Approximate values from a learned model for possibly hypothetical materials (not calculations).

Pr3SiN3S2 (R-3)
functional: ML-DFT (r2SCAN)
DOS effective mass m*_DOS (holes): 4.9 m₀

CaLaTe2Br (P21/m)
functional: ML-r2SCAN+rVV10
DOS effective mass m*_DOS (holes): 1.45 m₀

C20H16Br2GeN8O8 (P-1)
functional: ML-r2SCAN+rVV10
DOS effective mass m*_DOS (holes): 7.6 m₀

RbGaPH (P3m1)
functional: ML-DFT (r2SCAN)
DOS effective mass m*_DOS (holes): 2.48 m₀

KLa2TaO6 (P21/c)
functional: ML-DFT (r2SCAN)
DOS effective mass m*_DOS (holes): 8.5 m₀

NH4AgMoO4 (I-4)
functional: ML-r2SCAN+rVV10
DOS effective mass m*_DOS (holes): 13.4 m₀

Dy2TeS2 (P21/c)
functional: ML-DFT (r2SCAN)
DOS effective mass m*_DOS (holes): 0.69 m₀

Mn2WLu3(PO4)6 (P1)
functional: ML-r2SCAN+U
DOS effective mass m*_DOS (holes): 11.8 m₀

VHAs2O7 (P21)
functional: ML-r2SCAN+U
DOS effective mass m*_DOS (holes): 7.8 m₀

Cs2AgFeF6 (Fm-3m)
functional: ML-r2SCAN+U
DOS effective mass m*_DOS (holes): 3.32 m₀

SrBe2CrN4 (Pmn21)
functional: ML-DFT (r2SCAN)
DOS effective mass m*_DOS (holes): 2.21 m₀

MgHg2F6 (P-31m)
functional: ML-DFT (r2SCAN)
DOS effective mass m*_DOS (holes): 11.0 m₀

Ba3NaF7 (Cmcm)
functional: ML-DFT (r2SCAN)
DOS effective mass m*_DOS (holes): 12.8 m₀

Ba2Y5CoTe8Se (P-1)
functional: ML-DFT (r2SCAN)
DOS effective mass m*_DOS (holes): 2.68 m₀

SrLaAuTe2S (Cmcm)
functional: ML-DFT (r2SCAN)
DOS effective mass m*_DOS (holes): 0.80 m₀

K3TiO3(NH2) (P-1)
functional: ML-DFT (r2SCAN)
DOS effective mass m*_DOS (holes): 15.4 m₀

Ba7SrLi8Sb7P (P-4)
functional: ML-r2SCAN+rVV10
DOS effective mass m*_DOS (holes): 1.00 m₀

Cs2Mo4O13 (P-1)
functional: ML-DFT (r2SCAN)
DOS effective mass m*_DOS (holes): 12.6 m₀

LaTlCrCl6 (C2)
functional: ML-r2SCAN+U
DOS effective mass m*_DOS (holes): 9.9 m₀

MgTa2O6 (R3)
functional: ML-DFT (r2SCAN)
DOS effective mass m*_DOS (holes): 6.5 m₀

Sm3CuSiS7 (P63)
functional: ML-DFT (r2SCAN)
DOS effective mass m*_DOS (holes): 2.87 m₀

SbAsRh2Se6 (P-1)
functional: ML-DFT (r2SCAN)
DOS effective mass m*_DOS (holes): 1.45 m₀

CsKBeCl4 (P21/m)
functional: ML-r2SCAN+rVV10
DOS effective mass m*_DOS (holes): 5.5 m₀

K2MnCaCl6 (P-1)
functional: ML-r2SCAN+U+rVV10
DOS effective mass m*_DOS (holes): 7.7 m₀

Cs2NaBi (Cmcm)
functional: ML-DFT (r2SCAN)
DOS effective mass m*_DOS (holes): 4.3 m₀

Sr2MgWN4 (Pmn21)
functional: ML-DFT (r2SCAN)
DOS effective mass m*_DOS (holes): 2.81 m₀

BaTi4F12 (C2/m)
functional: ML-r2SCAN+U
DOS effective mass m*_DOS (holes): 11.0 m₀

ZnSO3 (P21/c)
functional: ML-DFT (r2SCAN)
DOS effective mass m*_DOS (holes): 7.0 m₀

C16H17GaClNS (P-1)
functional: ML-r2SCAN+rVV10
DOS effective mass m*_DOS (holes): 8.2 m₀

Sr6P3Br2Cl (C2/c)
functional: ML-r2SCAN+rVV10
DOS effective mass m*_DOS (holes): 6.8 m₀

C10H8CdCl2F2S2 (P21/c)
functional: ML-r2SCAN+rVV10
DOS effective mass m*_DOS (holes): 7.0 m₀

TlScMnS3 (Cmcm)
functional: ML-r2SCAN+rVV10
DOS effective mass m*_DOS (holes): 3.67 m₀